Estimates, from a fitted model

For each compound: ML-estimated energy gap [electron volts]; ML-estimated atomic volume [Å³]; ML-estimated Debye temperature [K]; ML-estimated bulk modulus [GPa]; ML-estimated heat of formation [eV/atom]
Sr0.2Cd0.8SO5H2: 5.8 10.82 350 47 -1.54
cesium praseodymium zinc sulfide Cs4Pr2Zn3S8: 3.3 29.3 210 28 -1.63
Sc3H3W2S6O24: 4.2 13.41 300 33 -1.94
gallium indium antimonide Ga0.94In0.06Sb: 0.65 28.8 260 55 -0.20
NaCuS2: 1.3 19.43 280 35 -0.66
Tl2GeS3 (Cc): 2.1 26.7 140 20 -0.45
Gd3B(TeO)3: 1.5 21.6 210 54 -2.47
Be(ClO3)2: 7.6 13.90 290 16 -0.56
TcCl3.85F0.15: 1.5 24.4 180 15 -0.94
strontium tin bismuth selenide Sr3Sn1.4Bi1.6Se8: 1.1 28.5 200 43 -1.14